Surrogate-model predictions

{"formula": "P63/mmc Mg(10-10) on Pnnm CrB4(001)", "xc": "ML-estimated r2SCAN+rVV10", "work of separation per unit area [J m-2]": 2.4}
{"formula": "orthorhombic potassium triselenide (010) with a cubic FeNi3(100) overlayer", "xc": "ML-estimated r2SCAN+rVV10", "remark": "this method failed a lab check: work of separation", "work of separation per unit area [J m-2]": 2.6}
{"formula": "rhombohedral lithium cobalt oxide (10-14) with an orthorhombic silicon diselenide (100) overlayer", "xc": "ML-estimated r2SCAN+rVV10", "work of separation per unit area [J m-2]": 0.3}
{"formula": "hexagonal niobium diselenide (0001) with a cubic VIr3(111) overlayer", "xc": "ML-estimated r2SCAN+rVV10", "work of separation per unit area [J m-2]": 1.8}